Estimates, from a fitted model

# ML-estimated electronic permittivity; ML-estimated energy of formation [eV/atom]; ML-estimated Debye temperature [K]; ML-estimated melting point [K]; ML-estimated band gap [eV]
Sn0.7Pb0.3S is 14 -0.52 209 1000 1.08
CsGa(MoO$_{4}$)$_{2}$ is 3.2 -2.11 260 1200 4.05
WSeBr$_{4}$ is 5.7 -0.52 117 520 1.76
Sm$_{2}$CdO$_{4}$ is 4.1 -3.05 339 2000 3.85
Pb$_{3}$MgSb$_{2}$O$_{9}$ is 5.1 -1.68 328 1400 3.30
Nb$_{2}$NiS$_{5}$ is 23 -1.00 300 1400 0.28
TbGaO$_{3}$ is 3.9 -3.12 511 2100 5.03
SnHf$_{0.6}$Ti$_{0.4}$O$_{3}$ is 5.3 -2.69 281 1300 2.23